None of the values below was calculated or measured; each is a machine-learned estimate of what the named method would yield. Some random noise has been added.

For reference, the ML-predicted HSE06 pairwise binding energy for N on a host lattice site in the first coordination shell of an interstitial Sc atom in Si (remark: all defects neutral) is about 2.0 eV.
The ML-predicted HSE06 result for the complex binding energy (sum of the two neutral formation energies minus that of the neutral pair) of the 1NN complex of interstitial C with a substitutional Pd atom in Ge (Fd-3m) is about 1.3 eV.
For the association energy (energy released on pairing, with all species neutral) of one Zr atom in place of a host Si atom immediately neighbouring F on the Ge sublattice in SiGe, ordered as zinc blende (the real alloy is random), ML-predicted HSE06 yields 2.9 eV.
Density functional theory with ML-predicted HSE06 puts the incremental binding energy (separate cluster and interstitial minus the combined complex, all neutral) for a single B interstitial added to the SbV cluster in germanium at 5.0 eV.
For a system consisting of the nearest-neighbour pair of Y substituting for Si and the Al-on-Ge substitution in SiGe (F-43m), the ML-predicted HSE06 defect-pair binding energy (all species neutral, positive for attraction) is about 0.66 eV.
According to ML-predicted HSE06, the pair dissociation energy (energy needed to split the neutral pair into isolated neutral defects) for a pair of adjacent defects in SiGe, ordered as zinc blende (the real alloy is random) comprising a single O atom replacing Si and the Br_Ge substitutional defect equals about 2.62 eV.
